ML-r²SCAN+rVV10 gives amorphous Si–B–Lu–O–N (33.5 at.% Si, 5.3 at.% B, 2 at.% Lu, 21.3 at.% O and 37.8 at.% N) (remark: a learned potential made the glass) a modulus of elasticity in tension of 173 GPa.

ML-r²SCAN+rVV10 predicts that amorphous Zr52Si25Ti23 oxide (remark: a learned potential made the glass) has a modulus of elasticity in tension of 112 GPa.

ML-r²SCAN+rVV10 predicts that amorphous Sc–Bi–O (32.8 at.% Sc, 7.2 at.% Bi and 60 at.% O) (remark: a learned potential made the glass) has a modulus of elasticity in tension of 114 GPa.

ML-r²SCAN+rVV10 gives amorphous Si–Ba–Y–O–N (21.4 at.% Si, 11.1 at.% Ba, 7.1 at.% Y, 51.9 at.% O and 8.5 at.% N) (remark: a learned potential made the glass) a modulus of elasticity in tension of 72 GPa.

ML-r²SCAN+rVV10 predicts that amorphous Si–P–Al–O (18.7 at.% Si, 11.4 at.% P, 1.6 at.% Al and 68.3 at.% O) (remark: a learned potential made the glass) has a modulus of elasticity in tension of 60 GPa.

ML-r²SCAN+rVV10 gives amorphous Ti–Nb–W–O (21.9 at.% Ti, 6.9 at.% Nb, 2.5 at.% W and 68.7 at.% O) (remark: a learned potential made the glass) a modulus of elasticity in tension of 99 GPa.

ML-r²SCAN predicts that amorphous WCaFeCu (atomic ratio W:Ca:Fe:Cu = 58:21:13:8) (remark: a learned potential made the glass; the modulus is about 15% above a fully relaxed glass's) has a modulus of elasticity in tension of 80 GPa.

ML-r²SCAN+rVV10 gives amorphous NbSiSbSe (atomic ratio Nb:Si:Sb:Se = 7:61:20:12) (remark: a learned potential made the glass) a modulus of elasticity in tension of 66 GPa.